Surrogate-model predictions

PdSi(111) covered by NbSi2(10-10) by ML-r²SCAN+rVV10 -> work of separation per unit area 3.01 J/m^2